Estimates, from a fitted model

Columns: ML-estimated melting temperature T_m [K]; ML-estimated formation enthalpy [eV/atom]; ML-estimated Debye temperature θ_D [K]; ML-estimated bulk modulus [gigapascals]
Li2O9 is 425, -0.51, 374, 20
Ba4Tl2SnAs6S16 is 930, -0.89, 201, 26
AgCs2O4P is 1039, -2.05, 186, 33
CrN2 is 1895, -0.38, 1003, 330
Er-Sn-Ru compound Er26Sn9Ru8 is 1538, -0.68, 210, 75
As5O14Y is 1142, -1.79, 389, 61
CeIn2 is 1540, -0.57, 207, 60
Pr-V compound PrV2 is 1321, 0.09, 185, 73